Crystal  Symmetry  Functional  Remark  Result
Tl$_{3}$Cd$_{3}$Co$_{10}$(011)  Pbcm, #57  ML-r²SCAN  -  electron work function 4.11 eV
BeGa$_{2}$TeS  I4/m, #87  ML-r2SCAN and r2SCAN+rVV10  -  static dielectric constant κ 14.3
Ca$_{4}$MgCu(311)  F$\bar{4}$3m, #216  ML-r²SCAN  -  r2SCAN E$_{ad}$(OOH) 0.96 eV
a-Si$_{14}$Ga$_{7}$Se$_{79}$  -  ML-r2SCAN with HSE06's shift  a learned potential made the glass; this method failed a lab check  estimated Tauc band gap 1.60 eV